Estimates from a network trained on simulations for possibly hypothetical materials (not calculations):

[ML-r²SCAN] CsCl-type ReAl, (100) surface plane: work function = 3.99 eV